Estimated by a model fitted to DFT

At the estimated HSE level, a Zr-on-Al substitution adjacent to a Cl-on-N substitution in wurtzite aluminum nitride shows a pair binding energy (positive if bound) for Cl$_{\mathrm{N}}^{•}$ + Zr$_{\mathrm{Al}}^{×}$ ⇌ (Cl$_{\mathrm{N}}$-Zr$_{\mathrm{Al}}$)$^{•}$ of 1.56 eV. At the ML-HSE level, the K interstitial adjacent to a La-on-Hf substitution in o-hafnia (space group #29) shows a pair binding energy (positive if bound) for La$_{\mathrm{Hf}}$′ + K$_{\mathrm{i}}^{•}$ ⇌ (La$_{\mathrm{Hf}}$-K$_{\mathrm{i}}$)$^{×}$ of 0.36 eV. At the estimated HSE level, the F interstitial adjacent to a Be-on-In substitution in monoclinic IGZO (space group #10) (ordered alloy) shows a pair binding energy (positive if bound) for Be$_{\mathrm{In}}^{×}$ + F$_{\mathrm{i}}^{•}$ ⇌ (Be$_{\mathrm{In}}$-F$_{\mathrm{i}}$)$^{•}$ of 1.44 eV. At the ML-estimated HSE level, the Mn interstitial adjacent to the Mn interstitial in silicon-I shows a pair binding energy (positive if bound) for neutral pair from neutral constituents of 1.13 eV. At the ML-predicted HSE level, Mg on Zr's site next to O on Zr's site in monoclinic ZrO2 (space group P21/c) shows a pair binding energy (positive if bound) for Mg$_{\mathrm{Zr}}$′′ + O$_{\mathrm{Zr}}^{•}$ ⇌ (Mg$_{\mathrm{Zr}}$-O$_{\mathrm{Zr}}$)′ of 1.01 eV. According to ML-estimated HSE, a Te-on-O substitution adjacent to a Sb-on-Zr substitution in monoclinic HZO (space group #7) (ordered alloy) has a pair binding energy (positive if bound) for Sb$_{\mathrm{Zr}}^{•}$ + Te$_{\mathrm{O}}^{••}$ ⇌ (Sb$_{\mathrm{Zr}}$-Te$_{\mathrm{O}}$)$^{•••}$ of 0.09 eV. According to ML-predicted HSE, a Re-on-Si substitution adjacent to a P-on-N substitution in beta-silicon nitride (space group #176) has a pair binding energy (positive if bound) for P$_{\mathrm{N}}$′ + Re$_{\mathrm{Si}}$′′ ⇌ (P$_{\mathrm{N}}$-Re$_{\mathrm{Si}}$)′′′ of 1.07 eV. At the ML-estimated HSE level, the Li interstitial adjacent to the H interstitial in rutile titanium dioxide shows a pair binding energy (positive if bound) for H$_{\mathrm{i}}^{•}$ + Li$_{\mathrm{i}}^{•}$ ⇌ (H$_{\mathrm{i}}$-Li$_{\mathrm{i}}$)$^{••}$ of 0.04 eV. At the ML-predicted HSE level, a Cu-on-Mg substitution adjacent to a C-on-O substitution in cubic magnesium oxide (space group #225) shows a pair binding energy (positive if bound) for C$_{\mathrm{O}}^{•••}$ + Cu$_{\mathrm{Mg}}^{×}$ ⇌ (C$_{\mathrm{O}}$-Cu$_{\mathrm{Mg}}$)$^{•••}$ of 2.24 eV. At the ML-HSE level, a C-on-Ga substitution adjacent to an Al-on-Ga substitution in beta-gallium(III) oxide shows a pair binding energy (positive if bound) for Al$_{\mathrm{Ga}}^{×}$ + C$_{\mathrm{Ga}}^{•}$ ⇌ (Al$_{\mathrm{Ga}}$-C$_{\mathrm{Ga}}$)$^{•}$ of 0.05 eV. At the ML-HSE level, a N-on-Sb substitution adjacent to a Ga antisite on the Sb site in zinc-blende gallium antimonide (space group #216) shows a pair binding energy (positive if bound) for Ga$_{\mathrm{Sb}}$′ + N$_{\mathrm{Sb}}^{×}$ ⇌ (Ga$_{\mathrm{Sb}}$-N$_{\mathrm{Sb}}$)′ of 0.17 eV. According to ML-estimated HSE, S on N's site next to interstitial Fe in h-BN (space group P63/mmc) has a pair binding energy (positive if bound) for S$_{\mathrm{N}}$′ + Fe$_{\mathrm{i}}^{×}$ ⇌ (S$_{\mathrm{N}}$-Fe$_{\mathrm{i}}$)′ of 2.54 eV. At the surrogate HSE level, interstitial Cu next to interstitial Mn in zinc-blende SiGe (space group F-43m) (an ordered alloy) shows a pair binding energy (positive if bound) for neutral pair from neutral constituents of 0.96 eV. According to ML-predicted HSE, the H interstitial adjacent to a Cd-on-Ga substitution in zinc-blende gallium arsenide (space group #216) has a pair binding energy (positive if bound) for Cd$_{\mathrm{Ga}}$′ + H$_{\mathrm{i}}^{•}$ ⇌ (Cd$_{\mathrm{Ga}}$-H$_{\mathrm{i}}$)$^{×}$ of 0.71 eV. At the ML-estimated HSE level, a Sn-on-In substitution adjacent to a Ca-on-In substitution in zinc-blende indium phosphide (space group #216) shows a pair binding energy (positive if bound) for Ca$_{\mathrm{In}}$′ + Sn$_{\mathrm{In}}^{•}$ ⇌ (Ca$_{\mathrm{In}}$-Sn$_{\mathrm{In}}$)$^{×}$ of 0.3 eV. At the ML-estimated HSE level, Ca on Al's site next to Mo on Al's site in α-Al2O3 (space group R-3c) shows a pair binding energy (positive if bound) for Ca$_{\mathrm{Al}}$′ + Mo$_{\mathrm{Al}}^{•}$ ⇌ (Ca$_{\mathrm{Al}}$-Mo$_{\mathrm{Al}}$)$^{×}$ of 0.62 eV.